Surrogate-model predictions

1. 2H-AlN, Sb_Al-Sc_Al pair: estimated HSE06 binding energy (positive if they attract) (Sb_Al(+2) + Sc_Al(0) → Sb_Al–Sc_Al(+2)) 0.02 eV
2. wurtzite GaN (P63mc), interstitial Cr next to interstitial Ga: ML-HSE06 binding energy, neutral complex from neutral partners 1.54 eV
3. 4H-SiC, one Ta atom in place of a host C atom in the first coordination shell of the O interstitial: ML-predicted HSE06 binding energy with the Fermi level at the valence band's top 0.95 eV
4. diamond, nearest-neighbour configuration of the Sb_C substitutional defect and the Cl interstitial: surrogate HSE06 binding energy for E_F pinned at mid-gap -0.04 eV
5. fluorite CaF2, interstitial Be next to interstitial F: estimated HSE06 charge-conserving binding energy for Be_i(+2) + F_i(0) → Be_i–F_i(+2) 0.22 eV
6. HfZrO4 (Pc), Y substituting for Hf directly beside As on the Zr sublattice, an ordered alloy: ML-HSE06 charge-conserving binding energy for As_Zr(+1) + Y_Hf(-1) → As_Zr–Y_Hf(0) 0.42 eV
7. 2H-WSe2, first-neighbour pair formed by substitutional S on the Se site and an empty W lattice site: ML-estimated HSE06 binding energy (Fermi level at the conduction band's bottom) 0.31 eV
8. theta-Al2O3, nearest-neighbor pair of the aluminum vacancy and substitutional tellurium on the oxygen sublattice: estimated HSE06 charge-neutral pair binding energy 6.37 eV
9. bixbyite In2O3 (Ia-3), Y on In's site next to interstitial Na: ML-estimated HSE06 binding energy associated with Y_In(0) + Na_i(+1) → Y_In–Na_i(+1) 0.02 eV
10. quartz-type GeO2, P_Ge-S_O pair: ML-HSE06 neutral complex dissociation energy -0.08 eV
11. zinc-blende GaAs (F-43m), O_As substitutional defect next to interstitial Na: ML-predicted HSE06 binding energy (positive if they attract) (Fermi level at the conduction band's bottom) 0.86 eV
12. rhombohedral perovskite LaAlO3, Nb on La's site next to Zr on La's site: estimated HSE06 binding energy associated with Nb_La(+1) + Zr_La(+1) → Nb_La–Zr_La(+2) 0.08 eV